{"formula": "tungsten silicide W₃Si₂", "sg": "No. 127", "case": "(201) facet", "xc": "ML-r2SCAN meta-GGA", "work function [eV]": 4.7}
{"formula": "GaP₀.₄₃₇₅As₀.₅₆₂₅/InP heterojunction (substrate: GaP(001))", "xc": "ML-HSE06+SOC", "remark": "this method failed a lab check", "hole barrier from the first layer into the second [eV]": 0.0}
{"formula": "CuTiTa2N4", "sg": "P-3m1", "case": "(0001) surface", "xc": "ML-r2SCAN meta-GGA", "work function [eV]": 4.1}
{"formula": "HfZr2Co3", "sg": "Immm", "xc": "ML-r2SCAN meta-GGA", "plasma frequency [eV]": 3.3}
{"formula": "Si (001)/Er₅Si₃ interface", "xc": "ML-r2SCAN meta-GGA", "interface energy [J/m²]": 0.7}
{"formula": "Zn₄Eu₂As₃I₅", "sg": "No. 25", "xc": "ML-r²SCAN, without spin-orbit coupling", "mean electron mass [m_e]": 0.3}
{"formula": "c-BN (001)/Ta₅Si₃ interface", "xc": "ML-r²SCAN with HSE06 band edges", "remark": "this method failed a lab check", "electron barrier [eV]": 3.1}
{"formula": "Mn5Co2Ni3C5", "sg": "P3", "xc": "ML-DFT (PBEsol)", "bulk modulus [GPa]": 253}
{"formula": "francium gold thorium telluride FrAuThTe₃", "sg": "No. 63", "xc": "ML-r²SCAN+rVV10", "bulk modulus [GPa]": 25}
{"formula": "copper manganese titanium telluride Cu₂MnTiTe₄", "sg": "No. 121", "xc": "ML-HSE06+D3", "static permittivity": 12}
{"formula": "magnesium gallium telluride MgGa₂Te₄", "sg": "No. 82", "xc": "ML-r²SCAN+rVV10", "shear modulus [GPa]": 17}
{"formula": "InP/In₀.₃₁₂₅Al₀.₂₅Ga₀.₄₃₇₅P heterojunction (substrate: GaAs₀.₇₅P₀.₂₅(001))", "xc": "ML-HSE06+SOC", "remark": "this method failed a lab check", "electron barrier from the first layer into the second [eV]": 0.4}